Estimated by a model fitted to DFT

According to surrogate r2SCAN+rVV10, rhombohedral trifluoride-structured aluminum fluoride (10−10) covered by rhodium(111) (remark: this method failed a lab check: a work of adhesion's change between two substrates) has an ideal work of separation (W_sep) of 0.25 J/m2.
According to surrogate r2SCAN+rVV10, Fd-3m Lu2Sn2O7(110) on Fm-3m Li2S(110) has a separation work of 0.96 J/m2.
According to surrogate r2SCAN+rVV10, Pnnm Pd2B(101) on R-3c Al6Ge5(10-11) (remark: this method failed a lab check: work of separation) has a separation work of 2.49 J/m2.
According to surrogate r2SCAN+rVV10, Mo2GaC(0001)/YIr2(100) has a separation work of 4.75 J/m2.
At the surrogate r2SCAN+rVV10 level, tellurium(10-10)/zirconium triselenide (001) shows a separation work of 0.25 J/m2.
According to surrogate r2SCAN+rVV10, neodymium phosphate (010)/barium sulfide (100) has a separation work of 0.46 J/m2.
According to surrogate r2SCAN+rVV10, Pbam Y4C5(010) on Pnma Ca2SiO4(100) (remark: this method failed a lab check: work of separation) has a separation work of 1.48 J/m2.
At the surrogate r2SCAN+rVV10 level, NbBO4(100)/zinc cyanamide (110) shows a separation work of 0.69 J/m2.
According to surrogate r2SCAN+rVV10, niobium-tin(110)/Mo3Te4(10-11) has a separation work of 2.34 J/m2.
According to surrogate r2SCAN+rVV10, hafnium ditelluride (0001)/iron palladium (101) has a separation work of 1.1 J/m2.
According to surrogate r2SCAN+rVV10, Pt3Te4(0001)/Cu2SiS3(010) (remark: this method failed a lab check: work of separation) has a separation work of 0.29 J/m2.
At the surrogate r2SCAN+rVV10 level, Rb2CaH4(001)/Li2AgSb(110) shows a separation work of 0.52 J/m2.
At the surrogate r2SCAN+rVV10 level, Gd2BiO2(001)/copper(I) bromide (110) (remark: this method failed a lab check: work of separation) shows a separation work of 2.05 J/m2.
According to surrogate r2SCAN+rVV10, I41/amd Sn(100) on P6/mmm TiB2(10-12) has a separation work of 2.55 J/m2.
According to surrogate r2SCAN+rVV10, Nb3Se4(10-10)/tetragonal hafnium oxide (100) (remark: this method failed a lab check: work of separation) has a separation work of 1.61 J/m2.
At the surrogate r2SCAN+rVV10 level, Cu3Al(001)/FeNi3(111) shows a separation work of 4.06 J/m2.